rhombohedral Li4NaF5 (R-3m, rhombohedral)
functional: ML-r2SCAN, quasi-harmonic to first order
αV/3 at 300 K (r2SCAN): 31.6 10⁻⁶/K

tetragonal GdPaO4 (I41/amd, tetragonal)
functional: ML-r2SCAN, quasi-harmonic to first order
αV/3 at 300 K (r2SCAN): 8.7 10⁻⁶/K

hexagonal Co5O4S (P63/mmc, hexagonal)
functional: ML-r2SCAN, quasi-harmonic to first order
αV/3 at 300 K (r2SCAN): 12.1 10⁻⁶/K

NiPd2Tl (P4/mmm)
functional: ML-r2SCAN, quasi-harmonic to first order
αV/3 at 300 K (r2SCAN): 16.6 10⁻⁶/K

cubic Rb2Te (dirubidium telluride) (Fm-3m, cubic)
functional: ML-r2SCAN+rVV10, quasi-harmonic to first order
αV/3 at 300 K (r2SCAN): 23.3 10⁻⁶/K

monoclinic Sr12Mg2Ru3S20O8 (P21/c, monoclinic)
functional: ML-r2SCAN, quasi-harmonic to first order
αV/3 at 300 K (r2SCAN): 13.9 10⁻⁶/K

ScRhB2O6 (C2/c)
functional: ML-r2SCAN, quasi-harmonic to first order
αV/3 at 300 K (r2SCAN): 4.6 10⁻⁶/K

YAuGe (C2/c)
functional: ML-r2SCAN, quasi-harmonic to first order
αV/3 at 300 K (r2SCAN): 13.0 10⁻⁶/K

BaSiSb2 (Pna21)
functional: ML-r²SCAN
direction-averaged coefficient of linear thermal expansion (CLTE) at 300 K: 14.5 10⁻⁶/K

cubic Ca3SiN (Pm-3m, cubic)
functional: ML-r²SCAN
direction-averaged coefficient of linear thermal expansion (CLTE) at 300 K: 12.2 10⁻⁶/K

orthorhombic Ca7Al3N2 (Cmmm, orthorhombic)
functional: ML-r2SCAN, quasi-harmonic to first order
αV/3 at 300 K (r2SCAN): 14.1 10⁻⁶/K

orthorhombic Mg2TaO4 (Pnnm, orthorhombic)
functional: ML-r²SCAN
direction-averaged coefficient of linear thermal expansion (CLTE) at 300 K: 9.0 10⁻⁶/K

Mn5Zn3Fe10Pt2 (P-31m)
functional: ML-r²SCAN
direction-averaged coefficient of linear thermal expansion (CLTE) at 300 K: 12.6 10⁻⁶/K

Mo3Ga (Pm-3n)
functional: ML-r²SCAN
direction-averaged coefficient of linear thermal expansion (CLTE) at 300 K: 6.1 10⁻⁶/K

trigonal ScY3S6 (P-31c, trigonal)
functional: ML-r2SCAN, quasi-harmonic to first order
αV/3 at 300 K (r2SCAN): 8.9 10⁻⁶/K

trigonal ScAl2GaS6 (P-31c, trigonal)
functional: ML-r2SCAN, quasi-harmonic to first order
αV/3 at 300 K (r2SCAN): 12.0 10⁻⁶/K

ThNi3 (R-3m)
functional: ML-r2SCAN, quasi-harmonic to first order
αV/3 at 300 K (r2SCAN): 11.2 10⁻⁶/K

hexagonal La3Cu2Ge4 (P-62m, hexagonal)
functional: ML-r2SCAN, quasi-harmonic to first order
αV/3 at 300 K (r2SCAN): 13.1 10⁻⁶/K

cubic HfTa4AlC3 (Fd-3m, cubic)
functional: ML-r2SCAN, quasi-harmonic to first order
αV/3 at 300 K (r2SCAN): 5.2 10⁻⁶/K

SrDy2Y2BeO8 (I-4)
functional: ML-r²SCAN
direction-averaged coefficient of linear thermal expansion (CLTE) at 300 K: 10.8 10⁻⁶/K

Hf12P5N5O4 (P-6m2)
functional: ML-r2SCAN, quasi-harmonic to first order
αV/3 at 300 K (r2SCAN): 7.0 10⁻⁶/K

orthorhombic Ra2Ca3Hf3O11 (Pca21, orthorhombic)
functional: ML-r2SCAN, quasi-harmonic to first order
αV/3 at 300 K (r2SCAN): 9.0 10⁻⁶/K

rhombohedral RhPd3Bi8 (R-3, rhombohedral)
functional: ML-r²SCAN
direction-averaged coefficient of linear thermal expansion (CLTE) at 300 K: 12.1 10⁻⁶/K

tetragonal Nb2In (I4/mmm, tetragonal)
functional: ML-r2SCAN, quasi-harmonic to first order
αV/3 at 300 K (r2SCAN): 8.1 10⁻⁶/K